Surrogate-model predictions for materials that may not exist (not calculations).

When single-layer GaS supported on NiTe<sub>2</sub> is calculated with ML-r2SCAN+rVV10, the rigid work of separation is 0.24 J/m^2. When Fdd2 PtF4(100) on Pcca BiGaO3(001) is calculated with ML-r2SCAN+rVV10 (remark: this method failed a lab check), the interface separation energy is 1.39 J/m^2.